Task: estimate the ML-r2SCAN shifted to the HSE06 gap result for TiZn3CuBi2O9 (space group Pm).
Answer: lowest photon energy with direct absorption coefficient α_dir ≥ 1 μm⁻¹ 3.36 eV